Compound; Method; Remark; Electron Schottky barrier [eV]
LaIr2 on β-Ga2O3(100); ML-r2SCAN with HSE06 band edges; this method failed a lab check; 0.24
ZrRh3 on Cd2SeTe(001); ML-r2SCAN with HSE06 band edges; this method failed a lab check; 0.05
Ga2AsP (001)–TaPd3 interface; ML-r2SCAN with HSE06 band edges; this method failed a lab check; 1.05
W2B on F-terminated diamond(001); ML-r2SCAN with HSE06 band edges; this method failed a lab check; 1.30
HfPt3 on InP(001); ML-r2SCAN with HSE06 band edges; this method failed a lab check; 0.41
α-Ga2O3 (0001)–HfGe interface; ML-r2SCAN with HSE06 band edges; this method failed a lab check; 0.17
GaAs (110)–TiNiGa interface; ML-r2SCAN with HSE06 band edges; this method failed a lab check; 0.45
InP (110)–Nb5Si3 interface; ML-r2SCAN with HSE06 band edges; this method failed a lab check; 0.30
Si (110)–VH2 interface, with In segregation; ML-r2SCAN with HSE06 band edges; this method failed a lab check; 0.40
ZnO (0001)–ScNi2Ga interface; ML-r2SCAN with HSE06 band edges; this method failed a lab check; -0.81
YCu2 on BAs(001); ML-r2SCAN with HSE06 band edges; this method failed a lab check; 1.08
AlSb (001)–V3Pt interface; ML-r2SCAN with HSE06 band edges; this method failed a lab check; 1.10
β-Ga2O3 (-201)–MoN interface; ML-r2SCAN with HSE06 band edges; this method failed a lab check; 0.21
Ge (111)–Pd2B interface; ML-r2SCAN with HSE06 band edges; this method failed a lab check; 0.64
InP (001)–Zr2Si interface; ML-r2SCAN with HSE06 band edges; this method failed a lab check; 0.35
SiGe (110)–Ta5Sb4 interface; ML-r2SCAN with HSE06 band edges; this method failed a lab check; 0.69
H-terminated diamond (111)–Pt2Sn3 interface; ML-r2SCAN with HSE06 band edges; this method failed a lab check; 4.79
CuS on GaP(001); ML-r2SCAN with HSE06 band edges; this method failed a lab check; 1.27
CdZnTe2 (001)–Pd3B interface; ML-r2SCAN with HSE06 band edges; this method failed a lab check; 0.75
MgAg on Cd2SeTe(001); ML-r2SCAN with HSE06 band edges; this method failed a lab check; -0.23
Si (001)–NiSb interface; ML-r2SCAN with HSE06 band edges; this method failed a lab check; 0.58
CdTe (001)–RhTe2 interface; ML-r2SCAN with HSE06 band edges; this method failed a lab check; 0.74
TiIr on InAs(001); ML-r2SCAN with HSE06 band edges; this method failed a lab check; -0.45
Si (001)–Pd3P interface; ML-r2SCAN with HSE06 band edges; this method failed a lab check; 0.57
H-terminated diamond (001)–ZrRu interface; ML-r2SCAN with HSE06 band edges; this method failed a lab check; 3.91
6H-SiC (0001)–Hf5Sn3 interface; ML-r2SCAN with HSE06 band edges; this method failed a lab check; 0.75
β-Ga2O3 (001)–ZrNi2Ga interface; ML-r2SCAN with HSE06 band edges; this method failed a lab check; 0.05
MoIr3 on AlGaN2(10-10); ML-r2SCAN with HSE06 band edges; this method failed a lab check; 2.13
F-terminated diamond (110)–La3Se4 interface; ML-r2SCAN with HSE06 band edges; this method failed a lab check; 0.47
AlP (001)–Ti2Pd interface; ML-r2SCAN with HSE06 band edges; this method failed a lab check; 0.49
ZnTe (110)–ScRu interface; ML-r2SCAN with HSE06 band edges; this method failed a lab check; 0.83
AlGaSb2 (001)–Mo2C interface; ML-r2SCAN with HSE06 band edges; this method failed a lab check; 0.44